# Neural-network predictions for known or invented materials

Ca2ZnO3 (C2/c), O vacancy migration, ion charge: -2, path: the easiest | ML-r²SCAN on a learned potential's paths | diffusion barrier: 0.7 eV
a-Se77Ge11S9Sb3 | ML-r²SCAN with HSE06's shift (remark: a learned potential made the glass; this method failed a lab check) | predicted optical band gap Eg from the Tauc plot: 1.6 eV
CoPtP (Pnma), (001) surface | ML-r2SCAN | surface energy: 1.4 J/m²
tetragonal Si3Ge(112) [diamond structure (110)] with a fcc gold(110) overlayer | ML-r²SCAN+rVV10 with HSE06 band edges (remark: this method failed a lab check) | Schottky barrier height for electrons: 0.6 eV